| Crystal | Theory | Remark | Ideal work of separation (W_sep) [J/m^2] |
|---|---|---|---|
| cubic ZnSe(110)/tetragonal SnO₂(110) interface | ML-r2SCAN+rVV10 | this method failed a lab check | 0.76 |